Properties predicted by machine learning:

monoclinic Sr4LuGa9SeO18 (#4) | ML-r2SCAN | mean electron mass: 0.37 electron masses